# Learned estimates of DFT results for real and hypothetical materials (not first-principles results)

monoclinic BaRaTmNbO6 (C2/m, no. 12); ML-r2SCAN meta-GGA; hole mass 2.57 m_e
Cs4TaIn5P8 (I222); ML-r2SCAN+rVV10; hole mass 1.27 m_e
triclinic C14H14ClN (P-1, no. 2); ML-r2SCAN+rVV10; hole mass 8.2 m_e
MgUF4 (Cmmm); ML-r2SCAN meta-GGA; hole mass 12.2 m_e
tetragonal BaSr3OTe3 (P4/nmm, no. 129); ML-r2SCAN meta-GGA; hole mass 0.85 m_e
triclinic Cs6NiSi2Te8 (P-1, no. 2); ML-r2SCAN+rVV10; hole mass 6.7 m_e
rhombohedral Cs4In2Bi2At9I3 (R3, no. 146); ML-r2SCAN+rVV10; hole mass 0.42 m_e
trigonal LiSrMoF6 (P312, no. 149); ML-r2SCAN+U; hole mass 28.4 m_e
orthorhombic BiGa3O6 (Cmc21, no. 36); ML-r2SCAN+rVV10; hole mass 3.4 m_e
monoclinic Tl3YO3 (P21/m, no. 11); ML-r2SCAN+rVV10; hole mass 0.84 m_e
monoclinic Sc3IrS6 (P21/m, no. 11); ML-r2SCAN+rVV10; hole mass 1.03 m_e
Be3SiO5 (P21); ML-r2SCAN meta-GGA; hole mass 3.6 m_e